Surrogate-model predictions for possibly hypothetical materials (not first-principles results):

1. Cu3NbTe3S (R3m): ML-r2SCAN+rVV10 and r2SCAN hydrostatic piezoelectric strain coefficient (magnitude) 1.82 pC/N
2. monoclinic SrHfGe2O7 (C2): ML-r2SCAN hydrostatic piezoelectric strain coefficient (magnitude) 2.46 pC/N
3. half-Heusler yttrium platinum antimonide: ML-r2SCAN hydrostatic piezoelectric strain coefficient (magnitude) 0.01 pC/N
4. Mg2Mn3O8 (R3m): ML-r2SCAN+U and HSE06 hydrostatic piezoelectric strain coefficient (magnitude) 0.75 pC/N